Estimates, from a fitted model

Columns: ML-estimated band gap E_g [electron volts]; ML-estimated Debye temperature θ_D [K]
Rb₂Zr₆O₁₃ is 5.08, 458
cubic GeS₀.₂₅Se₀.₇₅ (Fm3̄m, no. 225) is 0.86, 262
I4/mmm Ba11Ti10O31 is 3.23, 415
HgSc₂S₄ is 1.68, 255
Cd₀.₀₂Ga₀.₉₈Sb₀.₉₉Te₀.₀₁ is 0.70, 262
DyGa₃(BO₃)₄ is 6.04, 587
Rh0.85La0.15I3 is 1.22, 129
Rb₂GeBr₃Cl₃ is 2.70, 145